Surrogate-model predictions

crystal  theory  remark  work of separation [J/m²]
hexagonal VB2(10-12) deposited on ZrSi2-type HfGe2(010)  ML-predicted r²SCAN+rVV10  -  3.43
hexagonal TaSi2(0001) deposited on trigonal BaMg2Sb2(0001)  ML-predicted r²SCAN+rVV10  this method failed a lab check: work of separation  1.78
Au(111)/Sb2O3(100) interface  ML-predicted r²SCAN+rVV10  this method failed a lab check: a work of adhesion's change between two substrates  0.57
Fm-3m Rh(100) on I4/mcm CuAl2(110)  ML-predicted r²SCAN+rVV10  -  5.19
rhombohedral BaNiF6(11-20) deposited on hexagonal GaN(10-10)  ML-predicted r²SCAN+rVV10  -  1.04
zinc-blende ZnTe(110) deposited on tetragonal Cu2ZnSiTe4(110)  ML-predicted r²SCAN+rVV10  -  0.58
trigonal Sc2C(0001) deposited on chalcopyrite MgGeP2(100)  ML-predicted r²SCAN+rVV10  this method failed a lab check: work of separation  2.63
Pm-3m RuAl(100) on Im-3m Nb(100)  ML-predicted r²SCAN+rVV10  -  5.91
tetragonal Ti5Si4(100) deposited on cubic LaPb3(111)  ML-predicted r²SCAN+rVV10  -  2.04
I41/amd MoB(001) on I4/mmm SrO2(001)  ML-predicted r²SCAN+rVV10  this method failed a lab check: work of separation  1.68
Cmcm BaPd(010) on Fm-3m Pt(111)  ML-predicted r²SCAN+rVV10  -  2.38
P63/mmc LaSeF(10-10) on P-1 Nb2Se9(010)  ML-predicted r²SCAN+rVV10  -  0.47
rhombohedral MoB2(01-12) deposited on α-Th(111)  ML-predicted r²SCAN+rVV10  -  3.58
trigonal BaZnO2(01-12) deposited on cubic RbH(100)  ML-predicted r²SCAN+rVV10  -  0.68
monoclinic NbSb2(20-1) deposited on hexagonal Ni3N(10-11)  ML-predicted r²SCAN+rVV10  -  3.08
P63/mcm Nb5N6(10-10) on P4/mmm CuAu(001)  ML-predicted r²SCAN+rVV10  -  3.13